Q: What does ML-r2SCAN with HSE06 band edges give for a H interstitial in MgZnSiO₄ (R-3) (remark: further charges may be stable)?
A: The (+1/0) charge transition level above the VBM is 4.5 eV.

Q: What does ML-DFT (r2SCAN) give for In₇Ge₂₃Te₂₈Se₃ (Amm2)?
A: The E_f is -0.1 eV/atom.